Estimated by a model fitted to DFT

Calculations on Ti3O(10-10)/AlF3(01-12) with ML-estimated r2SCAN+rVV10 (remark: this method failed a lab check: work of separation) yield a work of separation of 1.06 J/m^2. Calculations on TbHg(100)/Nb3Ge(111) with ML-estimated r2SCAN+rVV10 yield a work of separation of 3.15 J/m^2. Calculations on CoGe2(110)/Cs2HgO2(110) with ML-estimated r2SCAN+rVV10 (remark: this method failed a lab check: work of separation) yield a work of separation of 0.96 J/m^2. With ML-estimated r2SCAN+rVV10, we obtain for Rh(111)/NbTe4(100) a work of separation of 1.74 J/m^2. Calculations on VTc(110)/NiSi(001) with ML-estimated r2SCAN+rVV10 yield a work of separation of 4.19 J/m^2. With ML-estimated r2SCAN+rVV10, we obtain for Al(111)/Ir2P(110) a work of separation of 3.64 J/m^2. With ML-estimated r2SCAN+rVV10, we obtain for V(110)/Cs(111) a work of separation of 0.72 J/m^2. Calculations on V3B4(112)/PtSi(100) with ML-estimated r2SCAN+rVV10 yield a work of separation of 3.08 J/m^2.